According to ML-r2SCAN+rVV10, CsDyTe2 in R-3m (at 300 K) has a lattice thermal conductivity κ_l in the absence of isotopic disorder of 2.26 W/(m·K). At the ML-r2SCAN+rVV10 level, RaHfNiS5 in P21/m shows a Tr(κ_L)/3 of the isotopically pure material at 300 K (BTE, r2SCAN functional) of 2.50 W/(m·K). According to ML-r²SCAN, triclinic C11H10N4O3S2 in P-1, #2 has a Tr(κ_L)/3 of the isotopically pure material at 300 K (BTE, r2SCAN functional) of 1.46 W/(m·K). At the ML-r²SCAN level, In2Ga3O6N in Pmma shows a Tr(κ_L)/3 of the isotopically pure material at 300 K (BTE, r2SCAN functional) of 16.7 W/(m·K). According to ML-r2SCAN+rVV10, tetragonal Ag2ZnGeSe2S2 in I4/mmm, #139 has a Tr(κ_L)/3 of the isotopically pure material at 300 K (BTE, r2SCAN functional) of 0.65 W/(m·K). At the ML-r²SCAN level, tetragonal Ga2GeO5 in I41/amd, #141 shows a Tr(κ_L)/3 of the isotopically pure material at 300 K (BTE, r2SCAN functional) of 4.0 W/(m·K). At the ML-r²SCAN level, monoclinic Ag2BeGeS4 in Pc, #7 (temperature: 300) shows a Tr(κ_L)/3 of the isotopically pure material at 300 K (BTE, r2SCAN functional) of 0.85 W/(m·K). According to ML-r²SCAN, orthorhombic Ba2LaAlS5 in Cmc21, #36 (T/K = 300) has a lattice thermal conductivity κ_l in the absence of isotopic disorder of 1.96 W/(m·K). At the ML-r²SCAN level, ThNAt in P4/nmm (temperature: 300) shows a Tr(κ_L)/3 of the isotopically pure material at 300 K (BTE, r2SCAN functional) of 6.5 W/(m·K). According to ML-r2SCAN+U, SiOF in P3m1 (at 300 K) has a lattice thermal conductivity κ_l in the absence of isotopic disorder of 12.0 W/(m·K). At the ML-r²SCAN level, hexagonal Mg2CdBN3 in P63/mmc, #194 (T/K = 300) shows a lattice thermal conductivity κ_l in the absence of isotopic disorder of 25.6 W/(m·K). According to ML-r2SCAN+rVV10, orthorhombic chlorine difluoride (ClF2) in C2221, #20 (T/K = 300) has a lattice thermal conductivity κ_l in the absence of isotopic disorder of 1.27 W/(m·K). At the ML-r²SCAN level, monoclinic C2P4O4S4F4 in P2/c, #13 (T/K = 300) shows a lattice thermal conductivity κ_l in the absence of isotopic disorder of 1.47 W/(m·K). At the ML-r2SCAN+rVV10 level, orthorhombic rubidium tantalate (RbTaO3) in Pbcm, #57 shows a Tr(κ_L)/3 of the isotopically pure material at 300 K (BTE, r2SCAN functional) of 1.94 W/(m·K). According to ML-r²SCAN, BaBi2ZnO5 in Pnma (at 300 K) has a lattice thermal conductivity κ_l in the absence of isotopic disorder of 1.72 W/(m·K). According to ML-r²SCAN, La3TmTa3AlO15 in C2/m has a Tr(κ_L)/3 of the isotopically pure material at 300 K (BTE, r2SCAN functional) of 3.15 W/(m·K). According to ML-r²SCAN, orthorhombic AcMg2NbN4 in Pmn21, #31 has a Tr(κ_L)/3 of the isotopically pure material at 300 K (BTE, r2SCAN functional) of 8.2 W/(m·K). According to ML-r²SCAN, cubic Sc4C3 in I-43d, #220 (temperature: 300) has a Tr(κ_L)/3 of the isotopically pure material at 300 K (BTE, r2SCAN functional) of 11.2 W/(m·K). According to ML-r²SCAN, tetragonal ZnGa2SnAs4 in I-42m, #121 (temperature: 300) has a Tr(κ_L)/3 of the isotopically pure material at 300 K (BTE, r2SCAN functional) of 23.4 W/(m·K). At the ML-r²SCAN level, monoclinic Ag5KGe2O7 in P21, #4 (temperature: 300) shows a Tr(κ_L)/3 of the isotopically pure material at 300 K (BTE, r2SCAN functional) of 0.62 W/(m·K). According to ML-r²SCAN, Dy2TeS2 in Immm has a Tr(κ_L)/3 of the isotopically pure material at 300 K (BTE, r2SCAN functional) of 4.2 W/(m·K). According to ML-r²SCAN, Ni2TiO4 in P4322 (at 300 K) has a lattice thermal conductivity κ_l in the absence of isotopic disorder of 13.8 W/(m·K). At the ML-r2SCAN+U level, Sr4Ge3TiO12 in R-3m (at 300 K) shows a lattice thermal conductivity κ_l in the absence of isotopic disorder of 6.2 W/(m·K). According to ML-r2SCAN+U, rhombohedral Fe3O3(VO4) in R3m, #160 (T/K = 300) has a lattice thermal conductivity κ_l in the absence of isotopic disorder of 4.1 W/(m·K).